Approximate values: calculated results with some random noise added.

Modelling the interface of InAs₀.₈₁₂₅Sb₀.₁₈₇₅ with Al₀.₃₇₅Ga₀.₆₂₅Sb grown on InAs(001) with approximate HSE06 with spin–orbit coupling, one finds that the barrier height for electrons going from InAs₀.₈₁₂₅Sb₀.₁₈₇₅ to Al₀.₃₇₅Ga₀.₆₂₅Sb is 1.29 eV.
We report the approximate HSE06 with spin–orbit coupling barrier height for electrons going from Si₀.₂₈₁₂₅Ge₀.₇₁₈₇₅ to Ge for the interface of Si₀.₂₈₁₂₅Ge₀.₇₁₈₇₅ with Ge grown on Si₀.₂₅Ge₀.₇₅(001) as 0.09 eV.
Density functional theory with approximate HSE06 with spin–orbit coupling puts the barrier height for electrons going from Al₀.₂₅Ga₀.₇₅As to In₀.₁₈₇₅Al₀.₈₁₂₅As for the interface of Al₀.₂₅Ga₀.₇₅As with In₀.₁₈₇₅Al₀.₈₁₂₅As grown on GaAs(001) at 0.02 eV.
The predicted barrier height for electrons going from In₀.₈₇₅Ga₀.₁₂₅As₀.₈₇₅P₀.₁₂₅ to InP for the interface of In₀.₈₇₅Ga₀.₁₂₅As₀.₈₇₅P₀.₁₂₅ with InP grown on InP(001), using approximate HSE06 with spin–orbit coupling, is 0.43 eV.
Estimated barrier height for electrons going from In₀.₂₅Al₀.₇₅Sb to InAs₀.₉₃₇₅P₀.₀₆₂₅ for the interface of In₀.₂₅Al₀.₇₅Sb with InAs₀.₉₃₇₅P₀.₀₆₂₅ grown on AlSb(001) (approximate HSE06 with spin–orbit coupling): about -1.4 eV.
